ML estimates for materials that may not exist:

ML-RPBE run on Ca2VPt7P3 in I-4m2, No. 119, (116) face finished: adsorption energy of H by RPBE = -0.39 eV